Approximate values from a learned model (not calculations):

When Au3SiBi [Pmn2_1] is calculated with ML-DFT-r2SCAN, the spectral reflectance R(λ) at 650 nm is 61.3 %.
We ran ML-DFT-r2SCAN on MgHf2Ti [P-6] and found that its spectral reflectance R(λ) at 650 nm is 59.8 %.
When Be13Sc16Mg7C6N17 [P4/nmm] is calculated with ML-DFT-r2SCAN, the spectral reflectance R(λ) at 650 nm is 25.0 %.
We ran ML-DFT-r2SCAN on Ti3Pd4Ge [I4/mmm] and found that its spectral reflectance R(λ) at 650 nm is 52.3 %.
We ran ML-DFT-r2SCAN on Al2Mg2Tm3 [Cmmm] and found that its spectral reflectance R(λ) at 650 nm is 58.6 %.
We ran ML-DFT-r2SCAN on AuAgPt [P6_322] and found that its spectral reflectance R(λ) at 650 nm is 63.4 %.
We ran ML-DFT-r2SCAN on Ga3In3ScSb [Pbca] and found that its spectral reflectance R(λ) at 650 nm is 77.4 %.
When GaAlMn4Sr [P4_2/mnm] is calculated with ML-DFT-r2SCAN, the spectral reflectance R(λ) at 650 nm is 52.6 %.
We ran ML-DFT-r2SCAN on GaAu3Ca [P6_3/mmc] and found that its spectral reflectance R(λ) at 650 nm is 68.5 %.
When Sr6Mg7 [R-3m] is calculated with ML-DFT-r2SCAN, the spectral reflectance R(λ) at 650 nm is 79.4 %.
We ran ML-DFT-r2SCAN on Zr3AsPt25 [Pna21] and found that its spectral reflectance R(λ) at 650 nm is 64.0 %.
When AuCu2LaGe [P4/nmm] is calculated with ML-DFT-r2SCAN, the spectral reflectance R(λ) at 650 nm is 56.1 %.
We ran ML-DFT-r2SCAN on BaSr2CaSn [P4/mmm] and found that its spectral reflectance R(λ) at 650 nm is 43.6 %.
When BaLa13Mg2GePt [Pmm2] is calculated with ML-DFT-r2SCAN, the spectral reflectance R(λ) at 650 nm is 66.4 %.
We ran ML-DFT-r2SCAN on IrPtS2 [P-3m1] and found that its spectral reflectance R(λ) at 650 nm is 46.7 %.
When Sn3Zn2Sc9Ge2 [P-3m1] is calculated with ML-DFT-r2SCAN, the spectral reflectance R(λ) at 650 nm is 50.9 %.
When PdBaAs2 [Cmcm] is calculated with ML-DFT-r2SCAN, the spectral reflectance R(λ) at 650 nm is 50.6 %.
We ran ML-DFT-r2SCAN on Sc3InN2 [P63/mmc] and found that its spectral reflectance R(λ) at 650 nm is 51.5 %.
When Ga4RhV3La2 [P-4m2] is calculated with ML-DFT-r2SCAN, the spectral reflectance R(λ) at 650 nm is 56.0 %.
When Ni6Cu4Mg [I-42m] is calculated with ML-DFT-r2SCAN, the spectral reflectance R(λ) at 650 nm is 64.6 %.
We ran ML-DFT-r2SCAN on AgBa2Au8 [C2/m] and found that its spectral reflectance R(λ) at 650 nm is 59.8 %.
When Cr2Ni3Y3 [P-62m] is calculated with ML-DFT-r2SCAN, the spectral reflectance R(λ) at 650 nm is 55.4 %.
When Pd5Cu3 [P4/mmm] is calculated with ML-DFT-r2SCAN, the spectral reflectance R(λ) at 650 nm is 67.8 %.
When CrCu3N4 [I-42m] is calculated with ML-DFT-r2SCAN, the spectral reflectance R(λ) at 650 nm is 57.1 %.
We ran ML-DFT-r2SCAN on Pd2AuGe [Fm-3m] and found that its spectral reflectance R(λ) at 650 nm is 56.4 %.
We ran ML-DFT-r2SCAN on Cu3Ga9Si2Ge [Pm] and found that its spectral reflectance R(λ) at 650 nm is 70.4 %.
We ran ML-DFT-r2SCAN on Ga4PdNi [P4/mmm] and found that its spectral reflectance R(λ) at 650 nm is 68.8 %.
We ran ML-DFT-r2SCAN on PdLaCaGe2 [C2/m] and found that its spectral reflectance R(λ) at 650 nm is 44.3 %.
When Pd2Mg5Sr [Immm] is calculated with ML-DFT-r2SCAN, the spectral reflectance R(λ) at 650 nm is 82.9 %.
When CeRh2Ge2 [I4/mmm] is calculated with ML-DFT-r2SCAN, the spectral reflectance R(λ) at 650 nm is 52.3 %.
We ran ML-r2SCAN+rVV10 on In2AsTe [P4/mmm] and found that its spectral reflectance R(λ) at 650 nm is 45.8 %.
We ran ML-DFT-r2SCAN on Mn2RhSi [I-4m2] and found that its spectral reflectance R(λ) at 650 nm is 53.4 %.